Surrogate-model predictions

| Compound | Space group | System | Method | Migration barrier [eV] |
|---|---|---|---|---|
| germanium | - | migration of the O interstitial, charge state -2 | surrogate r²SCAN | 1.3 |
| 4H-carborundum | - | Bi–vacancy pair moving on the C sublattice, charge state 0 | surrogate HSE06 | 5.8 |
| Si2N2O | Cmc21 | Ru migration by the interstitial mechanism, orthorhombic, charge +2 | estimated r²SCAN | 0.76 |
| rutile germanium(IV) oxide | - | Se–vacancy pair moving on the O sublattice, charge state +2 | ML-HSE06 | 2.79 |
| ZnS | F-43m | Si migration by the interstitial mechanism, zinc-blende, charge 0 | ML-r²SCAN | 0.84 |
| tetragonal zirconium(IV) oxide | - | migration of the Pt interstitial, charge state +2 | estimated r²SCAN | 1.94 |
| orthorhombic yttrium(III) fluoride | - | S–vacancy pair moving on the F sublattice, charge state 0 | ML-estimated r²SCAN | 1.13 |
| InGaAs2 | P-4m2 | W migration by the interstitial mechanism, ordered zinc-blende, charge +2 | estimated r²SCAN | 0.95 |
| HfO2 | Pca21 | Si migration by the interstitial mechanism, polar orthorhombic, charge +2 | ML-predicted r²SCAN | 1.74 |
| fluorite-type calcium difluoride | - | S–vacancy pair moving on the F sublattice, charge state 0 | surrogate r²SCAN | 1.55 |
| bixbyite diindium trioxide | - | migration of the Sb interstitial, charge state +1 | ML-HSE06 | 1.04 |
| gallium monoarsenide | - | migration of the S interstitial, charge state -2 | ML-r²SCAN | 1.05 |
| bixbyite scandium sesquioxide | - | Fe–vacancy pair moving on the Sc sublattice, charge state -4 | surrogate HSE06 | 2.24 |
| zircon-type ZrSiO$_{4}$ | - | migration of the vanadium interstitial, charge state +3 | surrogate HSE06 | 0.62 |
| wurtzite beryllium monoxide | - | migration of the Fe interstitial, charge state +3 | ML-predicted HSE06 | 1.79 |
| rock-salt tantalum(IV) carbide | - | Pd–vacancy pair moving on the C sublattice | surrogate r²SCAN | 3.94 |
| rock-salt zirconium(III) nitride | - | Mn–vacancy pair moving on the N sublattice | ML-predicted r²SCAN | 3.68 |
| magnesium monoxide | - | migration of the Fe interstitial, charge state +1 | ML-predicted HSE06 | 0.27 |
| bulk 2H-tungsten(IV) selenide | - | migration of the Ge interstitial, charge state 0 | ML-predicted r²SCAN | 0.97 |
| CdTe | F-43m | Co migration by the interstitial mechanism, zinc-blende, charge 0 | ML-HSE06 | 0.39 |
| zircon-type hafnium(IV) silicate | - | migration of the Mn interstitial, charge state +3 | ML-estimated r²SCAN | 0.63 |
| C54 titanium disilicide | - | Se–vacancy pair moving on the Ti sublattice | ML-predicted r²SCAN | 4.17 |
| zinc-blende boron monoarsenide | - | migration of the La interstitial, charge state +3 | ML-estimated r²SCAN | 2.3 |
| LaAlO3 | R-3c | Sn migration by the interstitial mechanism, rhombohedral, charge +2 | ML-predicted r²SCAN | 1.41 |